According to ML-r2SCAN on a learned potential's paths, In migration by the vacancy mechanism in In3NiN3O (space group P21/c) (charge: 3, path: the easiest) has a migration barrier of 1.3 eV. According to ML-PBEsol+U, on the structure from r2SCAN+U, Rb3Sr2SbO6 (space group #152) has an ε∞ of 3.4. At the ML-r2SCAN meta-GGA level, P9Ta7Zr84 metallic glass (remark: a learned potential made the glass; the modulus is about 15% above a fully relaxed glass's) shows a tensile modulus of 82 GPa. At the ML-HSE06 + SOC level, the In0.1875Al0.625Ga0.1875P/GaAs interface on a (001) InAs substrate (remark: this method failed a lab check) shows a conduction band discontinuity ΔEc (positive if higher in GaAs) of -0.3 eV. According to ML-r2SCAN meta-GGA, the (301) facet of SiMnS3 (space group #62) has a valence band maximum below the vacuum level of 5.8 eV. At the ML-r2SCAN+rVV10 level, Ta3Re2Cl9O3F10 (space group #146) shows a heat of formation of -2.4 eV atom⁻¹. According to ML-r2SCAN meta-GGA, the (131) facet of Ti5MoC6 (space group #12) has an E_vac − EF of 4.0 eV. According to ML-HSE06 hybrid DFT, the (001) facet of AgCd2FeO4 (space group #121) (from the bulk band edges) has a valence band maximum below the vacuum level of 5.8 eV.